formula; method; remark; result
BaSe(100) on a BAs(110) substrate; ML-r2SCAN+rVV10 with HSE06 band edges; -; VBO (BaSe relative to BAs) -0.36 eV
P(010) on a NaYS2(10-14) substrate, lattice match 3; ML-r2SCAN+rVV10 with HSE06 band edges; -; VBO (P relative to NaYS2) 1.19 eV
AlInAs2(001) [zincblende (100)] on an ε-GaSe(0001) substrate; ML-r2SCAN+rVV10 with HSE06 band edges; -; VBO (AlInAs2 relative to GaSe) 0.97 eV
P41212 TeO2(100) on P63/mmc Na3As(10-11); ML-r2SCAN+rVV10 with HSE06 band edges; -; VBO (TeO2 relative to Na3As) -2.30 eV
Fm-3m SrO(100) on P42/mnm TiO2(101); ML-r2SCAN+rVV10 with HSE06 band edges; -; VBO (SrO relative to TiO2) 1.24 eV
R-3m KNdTe2(0001) on R3c BiFeO3(11-20); ML-r2SCAN+rVV10 with HSE06 band edges; 4f levels left out; VBO (KNdTe2 relative to BiFeO3) 2.51 eV
Pnna BiTaO4(010) on Pnma CaH2(001); ML-r2SCAN+rVV10 with HSE06 band edges; -; VBO (BiTaO4 relative to CaH2) -1.13 eV
AgLaOS(001) on a cubic CdS(110) substrate; ML-r2SCAN+rVV10 with HSE06 band edges; -; VBO (AgLaOS relative to CdS) 0.83 eV